Surrogate-model predictions

{"formula": "cubic HfRu(100)/rhombohedral NaRhO2(10-14)", "xc": "estimated r²SCAN+rVV10", "remark": "this method failed a lab check: work of separation", "work of separation [J/m²]": 4.66}
{"formula": "tetragonal Ta2Se(001)/cubic SrO(100)", "xc": "estimated r²SCAN+rVV10", "remark": "this method failed a lab check: work of separation", "work of separation [J/m²]": 0.44}
{"formula": "cubic ScSe(100)/cubic HfRu(111)", "xc": "estimated r²SCAN+rVV10", "work of separation [J/m²]": 2.81}
{"formula": "cubic LiGa(111)/cubic PdCu3(111)", "xc": "estimated r²SCAN+rVV10", "work of separation [J/m²]": 2}
{"formula": "cubic Nb(100)/cubic Th(110)", "xc": "estimated r²SCAN+rVV10", "work of separation [J/m²]": 3.01}
{"formula": "orthorhombic SrRuO3(100)/cubic NiSi2(110)", "xc": "estimated r²SCAN+rVV10", "work of separation [J/m²]": 2.44}
{"formula": "cubic RhSi(100)/cubic InSb(100)", "xc": "estimated r²SCAN+rVV10", "remark": "this method failed a lab check: work of separation", "work of separation [J/m²]": 1.44}
{"formula": "monoclinic TaTe2(20-1)/monoclinic Ir4Si5(10-1)", "xc": "estimated r²SCAN+rVV10", "work of separation [J/m²]": 1.16}
{"formula": "cubic CoSi2(110)/trigonal Ni2In3(0001)", "xc": "estimated r²SCAN+rVV10", "work of separation [J/m²]": 2.25}
{"formula": "P42/mnm TaO2(101) on Pm-3m ZrIr3(111)", "xc": "estimated r²SCAN+rVV10", "work of separation [J/m²]": 4.04}
{"formula": "cubic InTe(100)/orthorhombic MoP2(010)", "xc": "estimated r²SCAN+rVV10", "work of separation [J/m²]": 0.72}
{"formula": "TiC(001) with a Ga(010) overlayer", "xc": "estimated r²SCAN+rVV10", "remark": "this method has passed no lab check, and failed one on pairs that react", "work of separation [J/m²]": 1.84}
{"formula": "rhombohedral CuAlO2(01-12)/cubic LiH(100)", "xc": "estimated r²SCAN+rVV10", "work of separation [J/m²]": 0.94}
{"formula": "monoclinic CuAl(11-2)/cubic ThGe(100)", "xc": "estimated r²SCAN+rVV10", "work of separation [J/m²]": 2.01}
{"formula": "cubic ScB12(100)/cubic HfC(100)", "xc": "estimated r²SCAN+rVV10", "work of separation [J/m²]": 3.17}
{"formula": "tetragonal NbTe4(111)/cubic LaRu2(111)", "xc": "estimated r²SCAN+rVV10", "work of separation [J/m²]": 2.36}